Estimated by a model fitted to DFT

compound; symmetry; system; method; result
w-AlN; -; V_{Al}–As_{N} complex; ML-predicted HSE06 hybrid DFT; E_bind (n-type limit, EF = Ec, positive means attraction) 1.55 eV
wurtzite GaN; P6_3mc; Te_{N}–Be_{Ga} complex; ML-estimated HSE06 hybrid DFT; E_bind ((Be_{Ga}–Te_{N})^••• formed from Be_{Ga}^× + Te_{N}^•• + h⁺, positive means attraction) 2.19 eV